| compound | symmetry | case | theory | remark | result |
|---|---|---|---|---|---|
| WSi-terminated W5Si3-structured W₅Si₃(110)/Zn(0001) interface | - | - | ML-r²SCAN+rVV10 | this method failed a lab check | interfacial work of separation 2.87 J/m² |
| amorphous 31.6La₂O₃–61.8BaO–6.6TiO₂ (mol%) | - | - | ML-r²SCAN+rVV10 | a learned potential made the glass | energy of formation -3.30 eV per atom |
| Fr₂WTeO₇ | #14 | - | ML-r²SCAN | - | electronic dielectric permittivity εel (r2SCAN meta-GGA) 3.60 |
| a-Al₀.₉Er₀.₁O₁.₅/4H-SiC | - | - | ML-r²SCAN with hybrid band edges | a learned potential made the glass; this method failed a lab check; 4f levels left out | electron injection barrier 0.94 eV |
| LuMgTiH7 | P3m1 | (11-20) surface | ML-r²SCAN | - | specific surface energy 0.90 J/m² |
| VIrO₄ | #109 | - | ML-r²SCAN | - | incompressibility 272 GPa |
| bcc Nb | - | dilute Mg dopant | ML-r²SCAN | - | heat of solution with respect to the pure elemental solute 0.73 eV |
| MgCoBO₄ | #62 | - | ML-r²SCAN+U | - | incompressibility 203 GPa |
| BaSrTi₂O₆(110) (I4mm) [perovskite (100)] on AlInP₂(100) (P4̄m2) [zincblende (110)] | - | - | ML-r²SCAN+rVV10 with HSE06 band edges | - | VBO (BaSrTi₂O₆ relative to AlInP₂) -2.41 eV |
| SrLa₂Pd₃S₄ | #122 | missing S atom (v_S), defect formation energy minimized over growth conditions | ML-r²SCAN+rVV10 with HSE06 band edges | further charges may be stable | defect formation energy at mid-gap 1.94 eV |
| film of AgIn₅Se₈(001) (P4̄2m) on CaS(100) (Fm3̄m) | - | - | ML-r²SCAN+rVV10 | this method failed a lab check | interfacial work of separation 0.50 J/m² |
| Ca₃PN(100) (Pm3̄m) on AgI(110) (F4̄3m) | - | - | ML-r²SCAN+rVV10 with HSE06 band edges | - | VBO (Ca₃PN relative to AgI) 1.82 eV |